Machine-learning estimates, not calculations

{"compound": "AlN(10-10)/MgSiN2(120)", "method": "ML-estimated r2SCAN+rVV10", "separation work [J/m^2]": 4.8}
{"compound": "CoGe(001)/BaCu2O2(001)", "method": "ML-estimated r2SCAN+rVV10", "remark": "this method failed a lab check: work of separation", "separation work [J/m^2]": 2.2}
{"compound": "Ca2Nb2O7(110)/PbSe(110)", "method": "ML-estimated r2SCAN+rVV10", "separation work [J/m^2]": 0.5}
{"compound": "P63/mmc Ru2B3(10-12) on P-6m2 TaN(10-11)", "method": "ML-estimated r2SCAN+rVV10", "separation work [J/m^2]": 4.5}
{"compound": "I4/mcm CuAl2(211) on Fm-3m SrS(100)", "method": "ML-estimated r2SCAN+rVV10", "remark": "this method failed a lab check: work of separation", "separation work [J/m^2]": 0.9}
{"compound": "I41/a AgTcO4(001) on Cmcm MgTi2O5(110)", "method": "ML-estimated r2SCAN+rVV10", "separation work [J/m^2]": 0.7}
{"compound": "ThRh3(100)/ZnIn2Te4(100)", "method": "ML-estimated r2SCAN+rVV10", "remark": "this method failed a lab check: work of separation", "separation work [J/m^2]": 2.6}
{"compound": "Cmcm YGe3(021) on P6/mmm AlB2(0001)", "method": "ML-estimated r2SCAN+rVV10", "separation work [J/m^2]": 1.9}